Surrogate-model predictions for real and hypothetical materials (not calculations)

Within ML-HSE06 with spin–orbit coupling, Ge0.96875Si0.03125/Ge0.9375Si0.0625 on Si0.5Ge0.5(001) (remark: this method failed a lab check) is found to have a conduction-band offset (Si0.0625Ge0.9375 minus Si0.03125Ge0.96875) of -0.01 eV. Within ML-HSE06 with spin–orbit coupling, InAs0.8125P0.1875/In0.3125Al0.4375Ga0.25Sb on GaSb(001) (remark: this method failed a lab check) is found to have a conduction-band offset (In0.3125Al0.4375Ga0.25Sb minus InAs0.8125P0.1875) of 1.18 eV. In0.1875Ga0.8125As0.3125Sb0.6875/MgS0.0625Se0.4375Te0.5 on GaSb(001) was studied in ML-HSE06 with spin–orbit coupling (remark: this method failed a lab check), where its conduction-band offset (MgS0.0625Se0.4375Te0.5 minus In0.1875Ga0.8125As0.3125Sb0.6875) equals 0.95 eV. Si0.34375Ge0.65625/Si0.25Ge0.75 on Ge(001) was studied in ML-HSE06 with spin–orbit coupling (remark: this method failed a lab check), where its conduction-band offset (Si0.25Ge0.75 minus Si0.34375Ge0.65625) equals 0.10 eV. Within ML-HSE06 with spin–orbit coupling, InAs/CdTe0.0625Se0.9375 on GaSb(110) (remark: this method failed a lab check) is found to have a conduction-band offset (CdSe0.9375Te0.0625 minus InAs) of 0.37 eV. Within ML-HSE06 with spin–orbit coupling, In0.3125Ga0.6875As0.125Sb0.875/In0.1875Al0.8125As0.4375Sb0.5625 on In0.25Al0.75Sb(001) (remark: this method failed a lab check) is found to have a conduction-band offset (In0.1875Al0.8125As0.4375Sb0.5625 minus In0.3125Ga0.6875As0.125Sb0.875) of 0.60 eV. MgSe/CdSe0.875S0.125 on InP0.8125Sb0.1875(001) was studied in ML-HSE06 with spin–orbit coupling (remark: this method failed a lab check), where its conduction-band offset (CdS0.125Se0.875 minus MgSe) equals -1.30 eV. Si0.75Ge0.125Sn0.125/In0.125Al0.875P0.8125Sb0.1875 on Si(001) was studied in ML-HSE06 with spin–orbit coupling (remark: this method failed a lab check), where its conduction-band offset (In0.125Al0.875P0.8125Sb0.1875 minus Si0.75Ge0.125Sn0.125) equals 0.06 eV. GaAs/In0.8125Al0.1875As0.8125P0.1875 on In0.375Al0.625As(001) was studied in ML-HSE06 with spin–orbit coupling (remark: this method failed a lab check), where its conduction-band offset (In0.8125Al0.1875As0.8125P0.1875 minus GaAs) equals -0.10 eV. InP0.6875As0.3125/In0.5Al0.125Ga0.375As0.6875Sb0.3125 on In0.25Al0.75As(001) was studied in ML-HSE06 with spin–orbit coupling (remark: this method failed a lab check), where its conduction-band offset (In0.5Al0.125Ga0.375As0.6875Sb0.3125 minus InAs0.3125P0.6875) equals 0.15 eV. In0.0625Al0.125Ga0.8125N/Ga0.8125Al0.1875N on Al0.1875Ga0.8125N(10−10) was studied in ML-HSE06 with spin–orbit coupling (remark: this method failed a lab check), where its conduction-band offset (Al0.1875Ga0.8125N minus In0.0625Al0.125Ga0.8125N) equals 0.23 eV. Within ML-HSE06 with spin–orbit coupling, In0.4375Ga0.5625Sb/InAs0.75P0.1875Sb0.0625 on GaSb(001) (remark: this method failed a lab check) is found to have a conduction-band offset (InAs0.75P0.1875Sb0.0625 minus In0.4375Ga0.5625Sb) of -0.71 eV. Within ML-HSE06 with spin–orbit coupling, CdSe0.1875S0.8125/Cd0.125Mg0.875Se0.9375Te0.0625 on InP(001) (remark: this method failed a lab check) is found to have a conduction-band offset (Cd0.125Mg0.875Se0.9375Te0.0625 minus CdS0.8125Se0.1875) of 1.02 eV. AlSb0.625As0.375/AlAs on InP(001) was studied in ML-HSE06 with spin–orbit coupling (remark: this method failed a lab check), where its conduction-band offset (AlAs minus AlAs0.375Sb0.625) equals -0.31 eV. Mg0.8125Hg0.1875S/Ge0.59375Si0.40625 on Ge(110) was studied in ML-HSE06 with spin–orbit coupling (remark: this method failed a lab check), where its conduction-band offset (Si0.40625Ge0.59375 minus Hg0.1875Mg0.8125S) equals 0.06 eV. Within ML-HSE06 with spin–orbit coupling, GaSb0.9375As0.0625/Hg0.3125Zn0.6875Se0.125Te0.875 on AlAs(110) (remark: this method failed a lab check) is found to have a conduction-band offset (Hg0.3125Zn0.6875Se0.125Te0.875 minus GaAs0.0625Sb0.9375) of -0.01 eV. GaAs0.5Sb0.5/InAs on AlAs0.1875Sb0.8125(001) was studied in ML-HSE06 with spin–orbit coupling (remark: this method failed a lab check), where its conduction-band offset (InAs minus GaAs0.5Sb0.5) equals -0.47 eV. Within ML-HSE06 with spin–orbit coupling, In0.125Al0.75Ga0.125N/In0.125Al0.3125Ga0.5625N on Mg0.0625Zn0.9375O(0001) (remark: this method failed a lab check) is found to have a conduction-band offset (In0.125Al0.3125Ga0.5625N minus In0.125Al0.75Ga0.125N) of -0.49 eV. Hg0.5625Zn0.375Mg0.0625S0.625Se0.125Te0.25/Cd0.6875Zn0.3125S on InP(110) was studied in ML-HSE06 with spin–orbit coupling (remark: this method failed a lab check), where its conduction-band offset (Zn0.3125Cd0.6875S minus Hg0.5625Zn0.375Mg0.0625S0.625Se0.125Te0.25) equals 0.45 eV. GaSb0.5As0.5/Hg0.0625Mg0.9375S0.6875Te0.3125 on InP(001) was studied in ML-HSE06 with spin–orbit coupling (remark: this method failed a lab check), where its conduction-band offset (Hg0.0625Mg0.9375S0.6875Te0.3125 minus GaAs0.5Sb0.5) equals 0.38 eV. Si0.28125Ge0.71875/Si0.4375Ge0.5625 on Si(001) was studied in ML-HSE06 with spin–orbit coupling (remark: this method failed a lab check), where its conduction-band offset (Si0.4375Ge0.5625 minus Si0.28125Ge0.71875) equals -0.06 eV. Within ML-HSE06 with spin–orbit coupling, Cd0.625Zn0.375Se/Ga0.75Al0.25Sb on GaSb(001) (remark: this method failed a lab check) is found to have a conduction-band offset (Al0.25Ga0.75Sb minus Zn0.375Cd0.625Se) of 0.74 eV. Mg0.0625Cd0.9375Se/Al0.4375In0.5625As on GaAs(001) was studied in ML-HSE06 with spin–orbit coupling (remark: this method failed a lab check), where its conduction-band offset (In0.5625Al0.4375As minus Cd0.9375Mg0.0625Se) equals 0.63 eV. Within ML-HSE06 with spin–orbit coupling, ZnS0.25Te0.75/AlAs0.25P0.75 on InAs(110) (remark: this method failed a lab check) is found to have a conduction-band offset (AlAs0.25P0.75 minus ZnS0.25Te0.75) of -0.42 eV. Within ML-HSE06 with spin–orbit coupling, Al0.0625Ga0.9375As0.1875Sb0.8125/In0.75Ga0.25As0.875P0.125 on InP(001) (remark: this method failed a lab check) is found to have a conduction-band offset (In0.75Ga0.25As0.875P0.125 minus Al0.0625Ga0.9375As0.1875Sb0.8125) of -0.80 eV. Within ML-HSE06 with spin–orbit coupling, Hg0.25Mg0.75S0.5625Te0.4375/Al0.375In0.625Sb on In0.25Al0.75Sb(001) (remark: this method failed a lab check) is found to have a conduction-band offset (In0.625Al0.375Sb minus Hg0.25Mg0.75S0.5625Te0.4375) of 0.34 eV. Within ML-HSE06 with spin–orbit coupling, In0.125Ga0.875As0.5P0.5/In0.1875Al0.8125As0.125P0.875 on GaAs(001) (remark: this method failed a lab check) is found to have a conduction-band offset (In0.1875Al0.8125As0.125P0.875 minus In0.125Ga0.875As0.5P0.5) of -0.23 eV. In0.8125Ga0.1875As/In0.8125Al0.1875As on InP(110) was studied in ML-HSE06 with spin–orbit coupling (remark: this method failed a lab check), where its conduction-band offset (In0.8125Al0.1875As minus In0.8125Ga0.1875As) equals 0.23 eV. In0.0625Al0.5625Ga0.375Sb/CdS on GaSb(001) was studied in ML-HSE06 with spin–orbit coupling (remark: this method failed a lab check), where its conduction-band offset (CdS minus In0.0625Al0.5625Ga0.375Sb) equals -1.08 eV. Ga0.8125Al0.1875N/In0.0625Al0.6875Ga0.25N on GaN(10−10) was studied in ML-HSE06 with spin–orbit coupling (remark: this method failed a lab check), where its conduction-band offset (In0.0625Al0.6875Ga0.25N minus Al0.1875Ga0.8125N) equals 0.31 eV. Within ML-HSE06 with spin–orbit coupling, Ge0.78125Si0.21875/Ge0.34375Si0.65625 on Si0.25Ge0.75(110) (remark: this method failed a lab check) is found to have a conduction-band offset (Si0.65625Ge0.34375 minus Si0.21875Ge0.78125) of -0.25 eV. Within ML-HSE06 with spin–orbit coupling, AlSb0.0625As0.9375/Ga0.0625In0.9375P on GaAs(001) (remark: this method failed a lab check) is found to have a conduction-band offset (In0.9375Ga0.0625P minus AlAs0.9375Sb0.0625) of -0.27 eV.